These calculated values have been blurred a little, so none is exact.

Next is the diamond(001)–La3In interface (remark: this method failed its lab check), where approximate r2SCAN with HSE06 band edges puts the n-type SBH at 4.6 eV.
Within the approximate r2SCAN+rVV10 with HSE06 band edges approximation, the conduction-band offset (ZnS minus Sr3As4) for F-43m ZnS(100) on Fdd2 Sr3As4(110) takes the value about 0.94 eV.
Next is Al on Zr's site next to a vacancy of O in monoclinic ZrO2 (P21/c), where approximate HSE06 hybrid DFT puts the pairing energy for EF at the CBM (positive = bound) at -0.33 eV.
Note that the approximate r2SCAN+rVV10 work of interfacial separation for a Cu3Au(111)/TiGe2(010) junction is about 3.20 J m⁻².
